Estimates from a network trained on simulations (not calculations):

In2Fe5Sb2 (Cmcm) / ML-r²SCAN / product of resistivity and electron mean free path along the least favourable axis 30.7 ×10⁻¹⁶ Ω m²
hafnium molybdenum nitride (Hf<sub>2</sub>MoN) (#123) / ML-r²SCAN / Fermi-level density of states 0.486 per eV per atom
PoI<sub>3</sub> (#15) / ML-r2SCAN shifted to the HSE06 gap / 589 nm birefringence 1.37
intermetallic YCu<sub>4</sub>Co (#216) / ML-r²SCAN / interband part of Im ε(ω) at a photon energy of 5 eV 6.85
NH<sub>4</sub>Cu(HTeO<sub>3</sub>)<sub>2</sub>Cl (#62) / ML-r2SCAN shifted to the HSE06 gap / ν<sub>d</sub> 33.0
Ba<sub>3</sub>TeO<sub>6</sub> (#146) / ML-r²SCAN / maximum longitudinal piezoelectric voltage coefficient g<sub>33</sub>* 70 mV m/N
magnesium ruthenium oxide (Mg<sub>2</sub>RuO<sub>4</sub>) (#91) / ML-r2SCAN shifted to the HSE06 gap / direct absorption onset at α = 1 μm⁻¹ 1.84 eV
Na<sub>16</sub>MgCd<sub>2</sub>AgPo<sub>2</sub> (#156) / ML-r2SCAN+rVV10 / solar energy absorption of an opaque layer 32.4 %